Output of a DFT surrogate for real and hypothetical materials (not simulated directly):

Sn₅Te₆ (R-3m) was studied in ML-r2SCAN+D4, where its predicted E_g equals 0.00 eV.